monoclinic Ag2ZnI4 (silver tetraiodozincate) [#5] was studied in ML-r2SCAN+rVV10, where its me* equals 0.269 mₑ.

triclinic Bi2AgTlTe4 [#2] was studied in ML-r2SCAN+rVV10, where its me* equals 0.216 mₑ.